At the ML-r²SCAN+rVV10 level, Al4P2O (space group Cmcm) shows a resistivity times mean free path of 30.0 ×10⁻¹⁶ Ω m².
At the ML-DFT-r2SCAN level, Ti₄CdIr (space group P4/mmm, no. 123) shows a resistivity times mean free path of 17.5 ×10⁻¹⁶ Ω m².
At the ML-DFT-r2SCAN level, La₂NiPt₃Ge₄ (space group P-4m2, no. 115) shows a resistivity times mean free path of 13.7 ×10⁻¹⁶ Ω m².
According to ML-r²SCAN+rVV10, NaSrCu₂Sb₂ (space group P-3m1, no. 164) has a resistivity times mean free path of 29.0 ×10⁻¹⁶ Ω m².
According to ML-r²SCAN+rVV10, CsSn₉Se₁₈ (space group P-3m1, no. 164) has a resistivity times mean free path of 78 ×10⁻¹⁶ Ω m².
At the ML-DFT-r2SCAN level, Sr₄Lu₂Al₃Cu₆ (space group I-4, no. 82) shows a resistivity times mean free path of 24.4 ×10⁻¹⁶ Ω m².
According to ML-DFT-r2SCAN, Ti₂Ta₄In₃C₃ (space group P2, no. 3) has a resistivity times mean free path of 22.8 ×10⁻¹⁶ Ω m².
At the ML-DFT-r2SCAN level, Ti₂FeGe₂ (space group C2/m, no. 12) shows a resistivity times mean free path of 32.4 ×10⁻¹⁶ Ω m².
At the ML-DFT-r2SCAN level, Ca₂Co₃RuSn₄ (space group P-4m2, no. 115) shows a resistivity times mean free path of 29.8 ×10⁻¹⁶ Ω m².
According to ML-DFT-r2SCAN, HfGa12 (space group Im-3) has a resistivity times mean free path of 12.8 ×10⁻¹⁶ Ω m².
According to ML-DFT-r2SCAN, LaNi2SnSb (space group P4/nmm) has a resistivity times mean free path of 15.9 ×10⁻¹⁶ Ω m².
At the ML-DFT-r2SCAN level, SrPdHgIn₂ (space group I-4m2, no. 119) shows a resistivity times mean free path of 13.0 ×10⁻¹⁶ Ω m².
According to ML-DFT-r2SCAN, ScMoPd₆ (space group P4/mmm, no. 123) has a resistivity times mean free path of 24.0 ×10⁻¹⁶ Ω m².
At the ML-DFT-r2SCAN level, AcNiBi₂ (space group P4/nmm, no. 129) shows a resistivity times mean free path of 17.8 ×10⁻¹⁶ Ω m².
According to ML-DFT-r2SCAN, La₄Ga₂Ni₂SnAu₂ (space group P-3m1, no. 164) has a resistivity times mean free path of 23.1 ×10⁻¹⁶ Ω m².
At the ML-DFT-r2SCAN level, BaRhAl (space group Pnma) shows a resistivity times mean free path of 22.4 ×10⁻¹⁶ Ω m².
At the ML-DFT-r2SCAN level, Pt₄As (space group I4/m, no. 87) shows a resistivity times mean free path of 12.5 ×10⁻¹⁶ Ω m².
At the ML-DFT-r2SCAN level, Mg₃Al₇Sn₃Au₃ (space group R3, no. 146) shows a resistivity times mean free path of 31.3 ×10⁻¹⁶ Ω m².
According to ML-DFT-r2SCAN, Pd₄Zn₃Fe (space group Pm, no. 6) has a resistivity times mean free path of 15.1 ×10⁻¹⁶ Ω m².
According to ML-DFT-r2SCAN, MgAlIr₄Au₄ (space group P-62m, no. 189) has a resistivity times mean free path of 13.2 ×10⁻¹⁶ Ω m².
At the ML-r²SCAN+rVV10 level, Ag₆P₂Te₃Se (space group C2/m, no. 12) shows a resistivity times mean free path of 29.2 ×10⁻¹⁶ Ω m².
According to ML-DFT-r2SCAN, Ni₁₂Cu₃Al (space group Cmmm, no. 65) has a resistivity times mean free path of 9.3 ×10⁻¹⁶ Ω m².
According to ML-DFT-r2SCAN, Pr₂Y₂Mg₈Al₃Co₂₀ (space group R3, no. 146) has a resistivity times mean free path of 27.8 ×10⁻¹⁶ Ω m².
According to ML-DFT-r2SCAN, Bi₂Co₃Zn (space group Cmmm, no. 65) has a resistivity times mean free path of 20.6 ×10⁻¹⁶ Ω m².
According to ML-DFT-r2SCAN, Ba₃SiGe₃ (space group C2/m, no. 12) has a resistivity times mean free path of 65 ×10⁻¹⁶ Ω m².
According to ML-DFT-r2SCAN, GeHf₅S₈ (space group C222, no. 21) has a resistivity times mean free path of 31.3 ×10⁻¹⁶ Ω m².
At the ML-DFT-r2SCAN level, ZnNi2Ir12Pd (space group P4/mmm) shows a resistivity times mean free path of 8.6 ×10⁻¹⁶ Ω m².
At the ML-DFT-r2SCAN level, VTi₃Bi (space group C2/m, no. 12) shows a resistivity times mean free path of 36.9 ×10⁻¹⁶ Ω m².
According to ML-DFT-r2SCAN, Ba2Cr2N5 (space group C2/m) has a resistivity times mean free path of 75 ×10⁻¹⁶ Ω m².
At the ML-DFT-r2SCAN level, Y2Co7B3 (space group P4/mnc) shows a resistivity times mean free path of 29.4 ×10⁻¹⁶ Ω m².
According to ML-DFT-r2SCAN, HfNi₂Ge₂ (space group I4/mmm, no. 139) has a resistivity times mean free path of 10.9 ×10⁻¹⁶ Ω m².
At the ML-DFT-r2SCAN level, LiMgZn₅Ag₈F₂₄ (space group P3m1, no. 156) shows a resistivity times mean free path of 209 ×10⁻¹⁶ Ω m².